ML-r²SCAN predicts that triclinic BaLaMgSbO6 (P1) has a total (electronic + ionic) dielectric constant of 19.2.

ML-r2SCAN+U and HSE06 predicts that triclinic BaFeP2O7 (P-1) has a total (electronic + ionic) dielectric constant of 8.8.